These calculated values have been blurred a little, so none is exact.

[approximate DFT-r2SCAN] The segregation energy (from the interior of Si0.75Ge0.25) for substitutional S on Ge or Si sites at the Si$_{0.75}$Ge$_{0.25}$/Si(110) interface (at a coverage of 0.6 × 10¹⁴ atoms cm⁻²) (remark: the alloy is an ordered stand-in) is 0.12 eV.
At the approximate DFT-r2SCAN level, the segregation energy (from the interior of Si0.5Ge0.5) for F in an interfacial interstitial site of the Si$_{0.5}$Ge$_{0.5}$/Si(110) heterostructure (at a coverage of 0.6 × 10¹⁴ atoms cm⁻²) (remark: the alloy is an ordered stand-in) is about 0.0 eV.
The table lists the approximate DFT-r2SCAN segregation energy (from the interior of GaAs) for Bi in place of As at the interface of AlAs on GaAs(001) (1.56×10¹⁴ per cm²) as about -0.05 eV.
Q: What is the approximate DFT-r2SCAN segregation energy (from the interior of Al0.5Ga0.5As) for C incorporated on the As sublattice at the Al$_{0.5}$Ga$_{0.5}$As-on-GaAs(001) interface (at a coverage of 1.56 × 10¹⁴ atoms cm⁻²)? A: -0.03 eV.
What does approximate DFT-HSE06 give for the segregation energy (from the interior of In0.5Ga0.5As) of sulfur sitting on arsenic or phosphorus sites where the In$_{0.5}$Ga$_{0.5}$As layer meets the underlying InP(001) (at a coverage of 1.43 × 10¹⁴ atoms cm⁻²)? about -0.1 eV.
The approximate DFT-HSE06 functional places the segregation energy (from the interior of GaN) for P incorporated on the N sublattice at the AlN-on-GaN(0001) interface (at a coverage of 2.85 × 10¹⁴ atoms cm⁻²) at 0.02 eV.
In this work, the segregation energy (from the interior of Si0.5Ge0.5) for H in an interfacial interstitial site of the Si$_{0.5}$Ge$_{0.5}$/Si(001) heterostructure (at a coverage of 0.84 × 10¹⁴ atoms cm⁻²) (remark: the alloy is an ordered stand-in) at the approximate DFT-r2SCAN level is -0.1 eV.
The short answer is that the approximate DFT-r2SCAN segregation energy (from the interior of In0.25Ga0.75N) for S incorporated on the N sublattice at the In$_{0.25}$Ga$_{0.75}$N-on-GaN(0001) interface (at a coverage of 0.95 × 10¹⁴ atoms cm⁻²) is -0.27 eV.
For substitutional In on Ge or Si sites at the Si$_{0.75}$Ge$_{0.25}$/Si(110) interface (at a coverage of 1.19 × 10¹⁴ atoms cm⁻²) (remark: the alloy is an ordered stand-in), the segregation energy (from the interior of Si0.75Ge0.25) expected from approximate DFT-r2SCAN is 0.0 eV.
The predicted segregation energy (from the interior of AlN) for O in place of N at the interface of AlN on GaN(0001) (2.85×10¹⁴ per cm²), using approximate DFT-HSE06, is -0.37 eV.
The approximate DFT-HSE06 functional places the segregation energy (from the interior of Si) for aluminum substituted for germanium or silicon at the interface of Ge grown on Si(110) (at a coverage of 1.59 × 10¹⁴ atoms cm⁻²) at -0.7 eV.
Approximate DFT-r2SCAN | Cd substituting for Al, Ga or In at the In$_{0.5}$Al$_{0.5}$P/In$_{0.5}$Ga$_{0.5}$P(001) interface (at a coverage of 1.55 × 10¹⁴ atoms cm⁻²) | segregation energy (from the interior of In0.5Al0.5P) | -0.03 eV
Applied to Te in place of Ge or Si at the interface of Si0.75Ge0.25 on Si(110) (1.19×10¹⁴ per cm²) (remark: the alloy is an ordered stand-in), approximate DFT-r2SCAN gives the segregation energy (from the interior of Si) as about -0.09 eV.
What does approximate DFT-r2SCAN give for the segregation energy (from the interior of In0.5Ga0.5P) of Si substituting for Al, Ga or In at the In$_{0.5}$Al$_{0.5}$P/In$_{0.5}$Ga$_{0.5}$P(001) interface (at a coverage of 1.55 × 10¹⁴ atoms cm⁻²)? about 0.0 eV.
Turning to magnesium substituted for germanium or silicon at the interface of Ge grown on Si(110) (at a coverage of 1.59 × 10¹⁴ atoms cm⁻²), the approximate DFT-r2SCAN segregation energy (from the interior of Ge) amounts to 0.14 eV.
The value we adopt for the approximate DFT-r2SCAN segregation energy (from the interior of In0.25Ga0.75N) of O incorporated on the N sublattice at the In$_{0.25}$Ga$_{0.75}$N-on-GaN(0001) interface (at a coverage of 2.85 × 10¹⁴ atoms cm⁻²) is about 0.0 eV.
